Estimates from a network trained on simulations (not simulated directly)

We ran ML-r2SCAN meta-GGA on the (111) surface of Y₂GaGe₂ [C2/m, monoclinic] and found that its surface energy is 0.97 J/m2. When the (0001) surface of RhPd3ZnIn3 [R-3m] is calculated with ML-r2SCAN meta-GGA, the surface energy is 1.05 J/m2. We ran ML-r2SCAN+rVV10 on Rb₂Pb₃CS₉ [C2/c, monoclinic] and found that its bulk modulus is 23.3 GPa. When TiVRuSn [F4̄3m, cubic] is calculated with ML-r2SCAN meta-GGA, the estimated band gap is 0.15 eV. When a neutral O monovacancy in Ba₂₆LuO₂₆N [Fm3̄m, cubic] (oxygen chemical potential at its upper limit) is calculated with ML-r2SCAN meta-GGA, the defect formation energy is 5.69 eV. When the (001) surface of MgRhGa [C2/m, monoclinic] is calculated with ML-r2SCAN meta-GGA, the work function is 3.66 eV. When AuSb(PO₄)₂ [C2/m, monoclinic] is calculated with ML-r2SCAN0 (remark: without LO-TO splitting), the top optical phonon is 1320 cm-1. We ran ML-r2SCAN+rVV10 on Zn (0001) in contact with wurtzite-structured BeO (101̄0) (remark: this method failed a lab check) and found that its work of separation is 0.42 J/m².